Learned estimates of DFT results for possibly hypothetical materials.

monolayer ZrNCl on PdTe2 by ML-r2SCAN+rVV10 with HSE06 band edges (remark: this method failed a lab check) → barrier height ΦBn 0.28 eV
PtTe/1L arsenene junction by ML-r2SCAN+rVV10 with HSE06 band edges (remark: this method failed a lab check) → barrier height ΦBn 1.10 eV
monolayer PtS2 on HfTe2 by ML-r2SCAN+rVV10 with HSE06 band edges (remark: this method failed a lab check) → barrier height ΦBn 0.68 eV
Ag (110)/1L GaTe junction by ML-r2SCAN+rVV10 with HSE06 band edges (remark: this method failed a lab check) → barrier height ΦBn 0.39 eV
Pt (100)/1L Bi₂Te₃ junction by ML-r2SCAN+rVV10 with HSE06 band edges (remark: this method failed a lab check) → barrier height ΦBn -0.44 eV
monolayer Bi2Te3 on In(101) by ML-r2SCAN+rVV10 with HSE06 band edges (remark: this method failed a lab check) → barrier height ΦBn -0.78 eV
MoSi₂ (110)/1L InSe junction by ML-r2SCAN+rVV10 with HSE06 band edges (remark: this method failed a lab check) → barrier height ΦBn 0.24 eV
NbS₂/1L SnSe junction by ML-r2SCAN+rVV10 with HSE06 band edges (remark: this method failed a lab check) → barrier height ΦBn 1.55 eV
Os (0001)/1L α-In₂Se₃ (tetrahedral In down) junction by ML-r2SCAN+rVV10 with HSE06 band edges (remark: this method failed a lab check) → barrier height ΦBn 0.13 eV
Pt (110)/1L WSe₂ junction by ML-r2SCAN+rVV10 with HSE06 band edges (remark: this method failed a lab check) → barrier height ΦBn 1.02 eV
Al (100)/1L MoTe₂ junction by ML-r2SCAN+rVV10 with HSE06 band edges (remark: this method failed a lab check) → barrier height ΦBn 0.63 eV
Au (100)/1L MoSSe (S side down) junction by ML-r2SCAN+rVV10 with HSE06 band edges (remark: this method failed a lab check) → barrier height ΦBn 0.51 eV
Bi (011̄2)/1L SnSe₂ junction by ML-r2SCAN+rVV10 with HSE06 band edges (remark: this method failed a lab check) → barrier height ΦBn 0.12 eV
PdBi₂/1L Sb₂Te₃ junction by ML-r2SCAN+rVV10 with HSE06 band edges (remark: this method failed a lab check) → barrier height ΦBn -0.26 eV
Cr (110)/1L GaSe junction by ML-r2SCAN+rVV10 with HSE06 band edges (remark: this method failed a lab check) → barrier height ΦBn 0.93 eV
Fe (110)/1L MoSe₂ junction by ML-r2SCAN+rVV10 with HSE06 band edges (remark: this method failed a lab check) → barrier height ΦBn 0.79 eV